Estimates for ideal, clean interfaces

Within estimated r2SCAN+rVV10, Pnma Cr<sub>3</sub>C<sub>2</sub> (101) on top of Pnma IrSi (010) is found to have a work of separation of 4.02 J/m².
P6<sub>3</sub>/mmc PtSb (10-10) on top of P-4m2 Si<sub>3</sub>Ge (210) [diamond structure (310)] was studied in estimated r2SCAN+rVV10 (remark: this method failed a lab check: work of separation), where its work of separation equals 1.96 J/m².
Within estimated r2SCAN+rVV10, F-43m YPtSb (110) on top of I-42d AgInS<sub>2</sub> (110) is found to have a work of separation of 1.4 J/m².
Within estimated r2SCAN+rVV10, Pnma SrNbO3(100) on Pm-3m MgPd(110) is found to have a work of separation of 1.84 J/m².
I4/mmm MoSi<sub>2</sub> (001) on top of Pbcn W<sub>2</sub>C (010) was studied in estimated r2SCAN+rVV10, where its work of separation equals 4.49 J/m².
Within estimated r2SCAN+rVV10, P6<sub>3</sub>/mmc Os (10-11) on top of Pm-3m Cu<sub>3</sub>Au (100) is found to have a work of separation of 4.9 J/m².
Pm-3m YbIn(100) on Im-3m V(111) was studied in estimated r2SCAN+rVV10, where its work of separation equals 3.37 J/m².
Within estimated r2SCAN+rVV10, P-6m2 TaN(10-11) on P31c Si3N4(10-10) (remark: this method failed a lab check: work of separation) is found to have a work of separation of 3.6 J/m².